# Estimates from a network trained on simulations for materials that may not exist

Calculations on monoclinic La₂Mg₃N₄ (C2/c) with ML-r2SCAN yield an electron effective mass m* of 0.88 mₑ. Calculations on monoclinic Cl₂I₄PaTl₂ (C2/m) with ML-r²SCAN+rVV10 yield an electron effective mass m* of 6.0 mₑ. With ML-r2SCAN, we obtain for CaCdAsF (P4/nmm) an electron effective mass m* of 0.228 mₑ. With ML-r2SCAN, we obtain for trigonal GaO₆ScTiZn (P3m1) an electron effective mass m* of 2.32 mₑ. With ML-r²SCAN+rVV10, we obtain for triclinic C₂₀H₂₀Li₄O₆S₂ (P1̄) an electron effective mass m* of 5.8 mₑ. Calculations on monoclinic KSSbSe (P2₁/c) with ML-r2SCAN yield an electron effective mass m* of 0.55 mₑ. With ML-r2SCAN, we obtain for rhombohedral B₂BaO₆Si (R3̄) an electron effective mass m* of 1.12 mₑ. Calculations on monoclinic As₂CsO₈Ta (Cm) with ML-r2SCAN yield an electron effective mass m* of 1.23 mₑ. With ML-HSE06 with spin-orbit coupling where it matters, over all directions, we obtain for orthorhombic Al₂N₃Sc (Cmc2₁) an electron effective mass m* of 1.03 mₑ. With ML-HSE06 with spin-orbit coupling where it matters, over all directions, we obtain for triclinic Ca₂O₆ScTa (P1̄) an electron effective mass m* of 0.86 mₑ. Calculations on tetragonal S₁₉Tm₁₀ (P4₂/n) with ML-r2SCAN yield an electron effective mass m* of 0.37 mₑ. With ML-r2SCAN, we obtain for Zn2NpO4 (I4/mmm) an electron effective mass m* of 2.18 mₑ. With ML-r²SCAN+rVV10, we obtain for triclinic C₁₂H₇Cl₄NO₂S (P1̄) an electron effective mass m* of 7.0 mₑ. Calculations on monoclinic Er₃H₆P₄Pr₃Sb₄ (C2/c) with ML-r²SCAN+rVV10 yield an electron effective mass m* of 0.33 mₑ. Calculations on SrCdNBr (P3c1) with ML-r2SCAN yield an electron effective mass m* of 0.266 mₑ. Calculations on tetragonal samarium oxyfluoride (P4̄2₁m) with ML-r2SCAN yield an electron effective mass m* of 0.86 mₑ. With ML-r²SCAN+rVV10, we obtain for trigonal Cl₆InKPb (P3̄1c) an electron effective mass m* of 1.60 mₑ. Calculations on cubic Br₈GeLi₆ (Fm3̄m) with ML-r2SCAN yield an electron effective mass m* of 0.67 mₑ. Calculations on tetragonal Al₃Cu₃Se₈Si (P4̄) with ML-r2SCAN yield an electron effective mass m* of 0.249 mₑ. Calculations on rhombohedral FrTbTe₂ (R3̄m) with ML-r²SCAN+rVV10 yield an electron effective mass m* of 0.44 mₑ. Calculations on monoclinic CdPoTe₄Zn₄ (P2₁) with ML-r²SCAN+rVV10 yield an electron effective mass m* of 0.104 mₑ. With ML-r²SCAN+rVV10, we obtain for monoclinic MoO₆Tl₂ (P2₁/c) an electron effective mass m* of 0.50 mₑ. With ML-r2SCAN, we obtain for rhombohedral BaGe₂N₂O₂ (R3̄c) an electron effective mass m* of 0.37 mₑ. Calculations on rhombohedral Br₈PbSn₃ (R3̄m) with ML-r²SCAN+rVV10 yield an electron effective mass m* of 0.46 mₑ.